Values estimated by a neural network (not simulated directly).

ML-DFT (r2SCAN) run on Ba₂MnAs₂ (Cmc2₁) finished: mean field temperature = 306 K